Approximate values from a learned model (not calculations).

[ML-r²SCAN+rVV10] MoB(001) (I4_1/amd) covered by W2B(001) (I4/mcm), coincidence cell 2 (remark: this method failed a lab check): work of separation = 6.5 J/m²
[ML-r²SCAN+rVV10] AlGa3N4(010) (Cm) [wurtzite (11-20)] covered by PtGe2(101) (Pnnm) (remark: this method failed a lab check): work of separation = 1.7 J/m²